Machine-learning estimates, not calculations

crystal & symmetry & case & functional & remark & result \\
\hline
diamond cubic Si & - & Fe_i-Na_i complex & ML-HSE06 & - & complex binding energy for total charge +2 -0.25 eV \\
β-Si3N4 & - & Al_Si-Na_i pair & ML-estimated HSE06 & - & binding energy (positive if they attract) (between neutral defects) 5.38 eV \\
AlN & - & -1 state of Ta on Al moving with a neighbouring V_Al, wurtzite & ML-estimated r2SCAN & - & migration barrier 2.86 eV \\
crystalline InGaZnO4, with Ga and Zn ordered in rows & - & Be on In's site next to P on Zn's site & ML-predicted HSE06 & - & complex binding energy, Be_In(-1) + P_Zn(+3) → Be_In–P_Zn(+2) 1.19 eV \\
GaAs & F-43m & Re hopping via vacancies, zinc-blende, on Ga's site, paired with a vacancy of Ga, charge -2 & ML-r2SCAN & - & migration energy 2.29 eV \\
hexagonal La2O3 & - & Mg on La's site next to interstitial Fe & ML-predicted HSE06 & shallow levels aren't counted & transition level below conduction band (-1/-3) 0.06 eV \\
α-quartz SiO2 & P3221 & As_O substitutional defect and the Sn_Si substitutional defect side by side & ML-predicted HSE06 & shallow levels aren't counted & 0/-1 level, VBM-referenced 3.84 eV \\
TiSi2 & - & F_Si–V_Si complex, C54 & ML-r2SCAN & - & migration barrier 1.07 eV \\
cubic In2O3 & - & complex of S replacing an O atom and an Y atom occupying an In site & surrogate HSE06 & - & complex binding energy, S_O(+6) + Y_In(0) → S_O–Y_In(+6) 0.08 eV \\
wurtzite ZnO & - & Te in place of one O atom beside Na in place of one Zn atom & ML-estimated HSE06 & shallow levels aren't counted & thermodynamic charge transition level (+1/0) from the valence band 1.01 eV \\
4H-SiC & - & single Co interstitial immediately neighbouring the Mg-on-Si substitution & ML-estimated HSE06 & - & charge-neutral pair binding energy 3.98 eV \\
bulk 2H-WS2 & - & Mo-on-W substitution next to the Mo_W substitutional defect & ML-predicted HSE06 & - & binding energy with pair and constituents neutral -0.17 eV \\
2H-WSe2 & - & nearest-neighbour configuration of a single Zn atom replacing W and a single Cl atom replacing Se & ML-HSE06 & shallow levels aren't counted & E(-2/-3) − E_VBM 1.37 eV \\
2H-MoS2 & P63/mmc & Te-on-S substitution with one Hf atom in place of a host Mo atom as its nearest neighbour & ML-estimated HSE06 & - & stabilization energy of the pair in Hf_Mo(0) + Te_S(0) → Hf_Mo–Te_S(0) 0.29 eV \\
HfO2 & Pca21 & first-neighbour pair formed by the B-on-Hf substitution and C on the Hf sublattice & ML-HSE06 & shallow levels aren't counted & transition level below conduction band (+4/+3) 5.93 eV \\
α-Al2O3 & - & nearest-neighbor pair of P in place of one O atom and a B_Al substitution & ML-estimated HSE06 & - & complex binding energy for total charge +5 3.15 eV \\
orthorhombic Si2N2O & - & first-neighbour pair formed by one N atom in place of a host O atom and S at a site normally held by O & ML-predicted HSE06 & shallow levels aren't counted & ε(0/-1) referenced to the valence band edge 2.26 eV \\
hexagonal BN & - & Mn_B-Cu_i pair & ML-HSE06 & - & reaction energy gain for Mn_B(+1) + Cu_i(+2) → Mn_B–Cu_i(+3) -0.34 eV \\
GeO2 & P42/mnm & N migration by the interstitial mechanism, rutile, charge +3 & ML-estimated HSE06 & - & diffusion barrier 1.64 eV \\
bixbyite Y2O3 & - & N on O's site next to P on Y's site & estimated HSE06 & shallow levels aren't counted & location of ε(+5/+4) above the valence band edge 1.24 eV \\
ZB InP & - & Cr_i-Na_i complex & surrogate HSE06 & - & binding energy of the complex formed via Cr_i(+1) + Na_i(+1) → Cr_i–Na_i(+2) -0.14 eV \\
β-Ga2O3 & C2/m & P on O's site next to interstitial C & ML-HSE06 & shallow levels aren't counted & ε(+5/+3) above the valence band maximum 1.23 eV \\
TaN & P-6m2 & Ge hopping via vacancies, WC-type, on N's site, paired with a vacancy of N & ML-r2SCAN & - & migration barrier 5.21 eV \\
Sc2O3 & - & Sr_Sc + V_Sc complex in charge state -4, bixbyite & ML-predicted HSE06 & - & rate-limiting migration barrier 2.78 eV \\
wurtzite GaN & - & C_Ga-Cl_i pair & ML-HSE06 & shallow levels aren't counted & ε(+2/+1) − E_V 1.66 eV \\
SrTiO3 & I4/mcm & Ta_i in the +3 charge state, tetragonal & surrogate HSE06 & - & migration barrier 2.56 eV \\
ZnS & F-43m & interstitial Mo diffusion, zinc-blende, charge +4 & ML-estimated HSE06 & - & kinetic barrier to long-range diffusion 1.67 eV \\
monoclinic ZrO2 & - & single Cu atom replacing Zr paired with Ca substituting for Zr at nearest-neighbour distance & estimated HSE06 & - & fixed-charge binding energy (q = -3) 0.28 eV \\
GaSb & F-43m & Zr in interstitial configuration with charge +1, zinc-blende & surrogate HSE06 & - & activation energy for migration 1.77 eV \\
Hf0.5Zr0.5O2 in hafnia's polar orthorhombic form, with Hf and Zr in alternate (001) planes & - & one Zn atom in place of a host Hf atom as a nearest neighbour of substitutional Sc on the Hf site & surrogate HSE06 & - & pair binding energy at total charge -1 0.54 eV \\
sphalerite ZnSe & - & Hf_Zn-Mg_Zn complex & ML-estimated HSE06 & - & Fermi-level-dependent binding energy at the conduction band's bottom 0.1 eV \\
MgO & - & interstitial Ge [+4], rock-salt & ML-r2SCAN & - & migration barrier 2.1 eV \\